Calculated results with some random noise added

approximate r2SCAN run on Cu2O, S atom at an interstitial site, q = 0, cuprite, unpaired electrons: 2 finished: kinetic barrier to long-range diffusion (in all three dimensions) = 1.24 eV
approximate HSE06 run on 4H-SiC, P_Si substitutional defect as a nearest neighbour of S substituting for C finished: (+3/+2) level measured from the valence band maximum = 0.72 eV
approximate HSE06 run on Hf0.5Zr0.5O2 in hafnia's polar orthorhombic form, with Hf and Zr in alternate (001) planes, N on O's site next to a vacancy of O (remark: a level of N_O–v_O may be missing) finished: thermodynamic charge transition level (-1/-2) from the valence band = 5.5 eV
approximate HSE06 run on rhombohedral LaAlO3, B in interstitial configuration carrying total charge +3 finished: long-range migration barrier (within the (0 0 1) plane) = 1.3 eV
approximate HSE06 run on wurtzite GaN, S on N's site next to interstitial N (remark: the host may rearrange around S_N–N_i(+2)) finished: distance of the +2/+1 level below the conduction band = 2.52 eV
approximate r2SCAN run on ZnSe in F-43m, vacancy-mediated Cu diffusion, zinc-blende, on Zn's site, paired with a vacancy of Zn, charge -2, unpaired electrons: 1 finished: migration enthalpy (in all three dimensions) = 1.33 eV
approximate HSE06 run on 2H-MoS2, single Mo vacancy as a nearest neighbour of F substituting for S finished: fixed-charge binding energy for F_S(0) + v_Mo(-2) → F_S–v_Mo(-2) = 2.2 eV
approximate HSE06 run on bulk 2H-WS2, extra H atom between lattice sites immediately neighbouring a single O atom replacing S finished: binding energy (positive if they attract) (O_S(0) + H_i(0) → O_S–H_i(0)) = 0.61 eV
approximate HSE06 run on bixbyite Y2O3, Zr_Y substitutional defect with the Al-on-Y substitution as its nearest neighbour finished: binding energy (attraction positive) for Al_Y(-1) + Zr_Y(0) → Al_Y–Zr_Y(-1) = 0.99 eV
approximate HSE06 run on wurtzite ZnO in P63mc, single F atom replacing O next to substitutional F on the O site finished: binding energy at E_F = the valence band's top = -0.4 eV
approximate HSE06 run on rutile (TiO2), Mg atom occupying a Ti site paired with substitutional Mg on the Ti sublattice (remark: sensitive to the host's soft mode; Mg_Ti–Mg_Ti(-4) may not be converged) finished: pair binding energy at total charge -4 = -0.03 eV
approximate HSE06 run on zinc-blende CdTe, nearest-neighbor pair of interstitial H and Cl replacing a Te atom finished: binding energy with pair and constituents neutral = 1.15 eV